Estimates for ideal, clean interfaces

{"formula": "tantalum monoboride (001) (Cmcm) covered by SrSn₂As₂(0001) (R3̄m)", "xc": "ML-r2SCAN+rVV10", "work of separation [J/m²]": 1.9}
{"formula": "strontium zinc oxide (001) (Pnma) covered by nickel nitride (101̄1) (P6₃22)", "xc": "ML-r2SCAN+rVV10", "remark": "this method failed a lab check: work of separation", "work of separation [J/m²]": 1.9}
{"formula": "InGaN₂(010) (Pmc2₁) [wurtzite (10-10)] covered by YAg(110) (Pm3̄m)", "xc": "ML-r2SCAN+rVV10", "remark": "this method failed a lab check: work of separation", "work of separation [J/m²]": 2.9}
{"formula": "hafnium dihydride (101) (I4/mmm) covered by Pd₇Se₄(100) (P2₁2₁2)", "xc": "ML-r2SCAN+rVV10", "work of separation [J/m²]": 2.5}
{"formula": "6H silicon carbide (0001)B covered by yttrium dihydride (111) (Fm3̄m)", "xc": "ML-r2SCAN+rVV10", "remark": "this method failed a lab check: work of separation", "work of separation [J/m²]": 3}
{"formula": "lithium bromide (100) (Fm3̄m) covered by aluminum arsenide (110) (F4̄3m)", "xc": "ML-r2SCAN+rVV10", "work of separation [J/m²]": 0.4}
{"formula": "MgBe₂N₂(0001) (P3̄m1) covered by titanium silicon carbide (0001) (P6₃/mmc)", "xc": "ML-r2SCAN+rVV10", "remark": "this method failed a lab check: work of separation", "work of separation [J/m²]": 3.4}
{"formula": "RbHgF₃(110) (Pm3̄m) covered by gold(110) (Fm3̄m)", "xc": "ML-r2SCAN+rVV10", "remark": "this method failed a lab check: work of separation", "work of separation [J/m²]": 1}
{"formula": "TiRu(100) (Pm3̄m) covered by titanium aluminide (110) (P4/mmm)", "xc": "ML-r2SCAN+rVV10", "work of separation [J/m²]": 4.9}
{"formula": "hafnium disilicide (010) (Cmcm) covered by molybdenum monocarbide (101̄0) (P6̄m2)", "xc": "ML-r2SCAN+rVV10", "work of separation [J/m²]": 4.2}
{"formula": "Pm-3m YPd3(111) on Im-3m Na(110)", "xc": "ML-r2SCAN+rVV10", "work of separation [J/m²]": 1.4}
{"formula": "chromium disilicide (101̄0) (P6₂22) covered by magnesium diboride (101̄1) (P6/mmm)", "xc": "ML-r2SCAN+rVV10", "remark": "this method failed a lab check: work of separation", "work of separation [J/m²]": 3.2}
{"formula": "germanium monosulfide (100) (Pnma) covered by HfRu(100) (Pm3̄m)", "xc": "ML-r2SCAN+rVV10", "remark": "this method failed a lab check: work of separation", "work of separation [J/m²]": 2.7}
{"formula": "beryllium silicon nitride (010) (Pna2₁) covered by copper diselenide (010) (Pnnm)", "xc": "ML-r2SCAN+rVV10", "remark": "this method failed a lab check: work of separation", "work of separation [J/m²]": 0.8}
{"formula": "niobium(110) (Im3̄m) covered by TaIr₃(110) (Pm3̄m)", "xc": "ML-r2SCAN+rVV10", "work of separation [J/m²]": 5.7}
{"formula": "BaAg₂(011) (Imma) covered by molybdenum phosphide (101̄0) (P6̄m2)", "xc": "ML-r2SCAN+rVV10", "work of separation [J/m²]": 1.8}
{"formula": "yttrium orthosilicate (111̄) (C2/c) covered by dicalcium germanide (001) (Pnma)", "xc": "ML-r2SCAN+rVV10", "work of separation [J/m²]": 1.2}
{"formula": "interface between rhodium(111) and tantalum pentoxide (110) (B-type pentoxide structure)", "xc": "ML-r2SCAN+rVV10", "remark": "this method failed a lab check: a work of adhesion's change between two substrates", "work of separation [J/m²]": 1.4}
{"formula": "titanium(0001) (P6₃/mmc) covered by LuMg(100) (Pm3̄m)", "xc": "ML-r2SCAN+rVV10", "work of separation [J/m²]": 3.1}
{"formula": "manganese bismuth (101̄0) (P6₃/mmc) covered by sodium(110) (Im3̄m)", "xc": "ML-r2SCAN+rVV10", "work of separation [J/m²]": 1.1}
{"formula": "yttrium tantalate (010) (P2/c) covered by strontium nitride bromide (101̄4) (R3̄m)", "xc": "ML-r2SCAN+rVV10", "work of separation [J/m²]": 0.7}
{"formula": "cadmium sulfide (101̄0) (P6₃mc) covered by palladium ditelluride (0001) (P3̄m1)", "xc": "ML-r2SCAN+rVV10", "remark": "this method failed a lab check: work of separation", "work of separation [J/m²]": 0.5}
{"formula": "Cc Cu2SiS3(010) on Fm-3m Rb2PbCl6(110)", "xc": "ML-r2SCAN+rVV10", "work of separation [J/m²]": 0.5}
{"formula": "Pm-3m Sc3InN(110) on P42/mnm SnO2(101)", "xc": "ML-r2SCAN+rVV10", "remark": "this method failed a lab check: work of separation", "work of separation [J/m²]": 4}
{"formula": "strontium fluoride (111) (Fm3̄m) covered by nickel arsenide (101̄0) (P6₃/mmc)", "xc": "ML-r2SCAN+rVV10", "remark": "this method failed a lab check: work of separation", "work of separation [J/m²]": 0.2}
{"formula": "interface between platinum(001) and titanium disilicide (111) (C54 structure)", "xc": "ML-r2SCAN+rVV10", "remark": "this method has passed no lab check, and failed one on pairs that react", "work of separation [J/m²]": 4.6}
{"formula": "LaMg₃(100) (Fm3̄m) covered by Ba₃SnO(110) (Pm3̄m)", "xc": "ML-r2SCAN+rVV10", "work of separation [J/m²]": 0.9}
{"formula": "palladium(110) (Fm3̄m) covered by cobalt(111) (Fm3̄m)", "xc": "ML-r2SCAN+rVV10", "work of separation [J/m²]": 3.5}
{"formula": "SnF₃(100) (Fm3̄m) covered by silicon carbide (100) (F4̄3m)", "xc": "ML-r2SCAN+rVV10", "work of separation [J/m²]": 3.4}
{"formula": "zinc antimonate (100) (P4₂/mnm) covered by LaPd₃(100) (Pm3̄m)", "xc": "ML-r2SCAN+rVV10", "remark": "this method failed a lab check: work of separation", "work of separation [J/m²]": 2.7}
{"formula": "RbSmSe₂(0001) (R3̄m) covered by Cu₂CdSiS₄(010) (Pmn2₁)", "xc": "ML-r2SCAN+rVV10", "work of separation [J/m²]": 0.3}
{"formula": "scandium monosilicide (111) (Cmcm) covered by trinickel phosphide (110) (I4̄)", "xc": "ML-r2SCAN+rVV10", "work of separation [J/m²]": 2.7}